These calculated values have been blurred a little, so none is exact

Formula & Symmetry & System & Method & Remark & Result \\
\hline
alpha-Al2O3 & - & complex of F at an O site and substitutional Ti on the Al sublattice & approximate HSE06 & - & stabilization energy of the pair in F_O(-1) + Ti_Al(-1) → F_O–Ti_Al(-2) 0.67 eV \\
monoclinic HfO2 & - & N at an O site next to a Sn atom occupying a Hf site & approximate HSE06 & the host may rearrange around N_O–Sn_Hf(+5); N_O(+5) may not be converged & binding energy (positive if they attract) (N_O(+5) + Sn_Hf(0) → N_O–Sn_Hf(+5)) 0.27 eV \\
wurtzite AlN & P63mc & C_N-C_N pair & approximate HSE06 & C_N–C_N(+4) may not be converged & binding energy (positive if they attract) (C_N(+1) + C_N(+3) → C_N–C_N(+4)) 3.71 eV \\
HfZrO4 & Pc & vacant O site paired with Ga substituting for Hf at nearest-neighbour distance, an ordered alloy & approximate HSE06 & - & binding energy (positive if they attract) (Ga_Hf(0) + v_O(+2) → Ga_Hf–v_O(+2)) 0.81 eV \\
low quartz (SiO2) & - & carbon at an oxygen site next to nitrogen in place of one oxygen atom & approximate HSE06 & - & E_B (neutral) 2.35 eV \\
wurtzite GaN & - & complex of fluorine on the nitrogen site and substitutional fluorine on the nitrogen sublattice & approximate HSE06 & - & complex binding energy with E_F at the conduction band's bottom 1.15 eV \\
α-quartz GeO2 & P3121 & one Al atom in place of a host Ge atom adjacent to Y on the Ge sublattice & approximate HSE06 & Al_Ge–Y_Ge can rearrange into a lower defect; Y_Ge can rearrange into a lower defect & fixed-charge binding energy (q = -1) 0.52 eV \\
rhombohedral LaAlO3 & - & Sr_La-V_O complex & approximate HSE06 & - & binding energy (positive if they attract) (Sr_La(-1) + v_O(0) → Sr_La–v_O(-1)) -0.55 eV \\
monoclinic Ga2O3 & - & nearest-neighbour configuration of the H_i defect and Be substituting for Ga & approximate HSE06 & - & binding energy in the neutral charge state 4.39 eV \\
monoclinic ZrO2 & - & interstitial F next to interstitial F & approximate HSE06 & the host may rearrange around F_i–F_i(0); F_i(+1) can rearrange into a lower defect; F_i can rearrange into a lower defect & binding energy evaluated at the host's own trapped hole's level 0.85 eV \\
hexagonal La2O3 & - & extra, interstitial oxygen atom beside fluorine in place of one oxygen atom & approximate HSE06 & the host may rearrange around F_O–O_i(+1) & energy lowering upon pairing, F_O(+1) + O_i(0) → F_O–O_i(+1) -0.15 eV \\
diamond cubic Si & Fd-3m & carbon on the silicon site paired with an extra, interstitial copper atom & approximate HSE06 & - & binding energy evaluated at mid-gap -0.08 eV \\
4H-SiC & - & beryllium at a silicon site paired with fluorine at a carbon site & approximate HSE06 & - & binding energy evaluated at mid-gap 3.27 eV \\
HfSiO4 & I41/amd & Y in place of one Hf atom beside a F atom occupying an O site & approximate HSE06 & - & energy released by the reaction F_O(+1) + Y_Hf(-1) → F_O–Y_Hf(0) 0.56 eV \\
sinoite (Si2N2O) & - & vacancy on the Si sublattice and one F atom in place of a host O atom side by side & approximate HSE06 & the host may rearrange around F_O–v_Si(+1); v_Si can rearrange into a lower defect & binding energy (positive if they attract) (F_O(+1) + v_Si(0) → F_O–v_Si(+1)) 3.05 eV \\
zinc-blende GaAs & F-43m & first-neighbour pair formed by N occupying one As site and O occupying one As site & approximate HSE06 & the host may rearrange around N_As–O_As(-1); the host may rearrange around O_As(-1) & pair binding energy (N_As(0) + O_As(-1) → N_As–O_As(-1)) 0.26 eV \\
Cu2O & Pn-3m & Zn substituting for Cu next to a V_Cu vacancy & approximate HSE06 & - & energy lowering upon pairing, Zn_Cu(+1) + v_Cu(-1) → Zn_Cu–v_Cu(0) 1.75 eV \\
bixbyite In2O3 & - & C on O's site next to interstitial F & approximate HSE06 & C_O–F_i(+2) can rearrange into a lower defect; F_i can rearrange into a lower defect & binding energy (positive if they attract) (between neutral defects) 2.85 eV \\